Surrogate-model predictions

Crystal  Method  Remark  Result
hexagonal Sc5Si3 (10-10)/tetragonal TiGa3 (001) junction  ML-estimated r2SCAN+rVV10  -  ideal work of separation (W_sep) 2.78 J/m²
trigonal ZrTe2 (0001)/orthorhombic PdGe (111) junction  ML-estimated r2SCAN+rVV10  -  ideal work of separation (W_sep) 0.95 J/m²
Ni (111) on top of NbO (110) (niobium monoxide type)  ML-estimated r2SCAN+rVV10  this method has passed no lab check, and failed one on pairs that react  separation work 3.33 J/m²
Ibam V6Si5(110) on R-3m RbNdS2(0001)  ML-estimated r2SCAN+rVV10  this method failed a lab check: work of separation  ideal work of separation (W_sep) 0.4 J/m²
AuCu3-type TmIn3 (100)/pyrite-type PdSb2 (100) junction  ML-estimated r2SCAN+rVV10  -  ideal work of separation (W_sep) 1.74 J/m²
cubic TiC (100)/hexagonal BN (0001) junction  ML-estimated r2SCAN+rVV10  this method failed a lab check: work of separation  ideal work of separation (W_sep) 0.36 J/m²
Hf (0001) on top of Sc2Si2O7 (110) (thortveitite type)  ML-estimated r2SCAN+rVV10  this method failed a lab check: a work of adhesion's change between two substrates  separation work 1.56 J/m²
R-3m RbTmO2(10-14) on P21/c BaO2H2(001)  ML-estimated r2SCAN+rVV10  -  ideal work of separation (W_sep) 0.97 J/m²
Fdd2 PtF4(100) on P212121 BaSiO3(001)  ML-estimated r2SCAN+rVV10  -  ideal work of separation (W_sep) 0.87 J/m²
trigonal MgAl2C2 (10-11)/rhombohedral MgCN2 (01-12) junction  ML-estimated r2SCAN+rVV10  -  ideal work of separation (W_sep) 0.98 J/m²
antifluorite Ir2P (111)/orthorhombic Pt3Ge2 (100) junction  ML-estimated r2SCAN+rVV10  -  ideal work of separation (W_sep) 3.44 J/m²
rhombohedral Sr3P2O8 (0001)/trigonal CaMg2N2 (0001) junction  ML-estimated r2SCAN+rVV10  -  ideal work of separation (W_sep) 0.58 J/m²
rutile RuO2 (100)/cubic TiC (100) junction  ML-estimated r2SCAN+rVV10  -  ideal work of separation (W_sep) 2.4 J/m²
cubic Ti2C (111)/rhombohedral HgIn (01-12) junction  ML-estimated r2SCAN+rVV10  -  ideal work of separation (W_sep) 2.93 J/m²
cubic SrTl (100)/η′-Cu6Sn5 (001) junction  ML-estimated r2SCAN+rVV10  -  ideal work of separation (W_sep) 1.73 J/m²
hexagonal ScB2 (11-20)/C15 YPt2 (100) junction  ML-estimated r2SCAN+rVV10  -  ideal work of separation (W_sep) 3.61 J/m²
hexagonal Zr (10-10)/tetragonal Sn (100) junction  ML-estimated r2SCAN+rVV10  -  ideal work of separation (W_sep) 2.82 J/m²
Fm-3m Au(111) on P6/mmm LaGa2(10-11)  ML-estimated r2SCAN+rVV10  -  ideal work of separation (W_sep) 2.26 J/m²
B20 PdGa (110)/β-Mg2V2O7 (010) junction  ML-estimated r2SCAN+rVV10  this method failed a lab check: work of separation  ideal work of separation (W_sep) 0.64 J/m²
P63/mmc Hf(0001) on R32 Ni3S2(10-11)  ML-estimated r2SCAN+rVV10  -  ideal work of separation (W_sep) 3.66 J/m²
Pt (111) on top of B-terminated MoB2 (0001) (rhombohedral MoB2 type)  ML-estimated r2SCAN+rVV10  this method has passed no lab check, and failed one on pairs that react  separation work 3.52 J/m²
cubic CoO (100)/tetragonal LaOCl (001) junction  ML-estimated r2SCAN+rVV10  -  ideal work of separation (W_sep) 0.54 J/m²
Sb (0001) on top of WO2 (100) (tugarinovite type)  ML-estimated r2SCAN+rVV10  this method has passed no lab check, and failed one on pairs that react  separation work 0.72 J/m²
monoclinic TiO (201)/hexagonal LaCu2 (10-11) junction  ML-estimated r2SCAN+rVV10  -  ideal work of separation (W_sep) 2.04 J/m²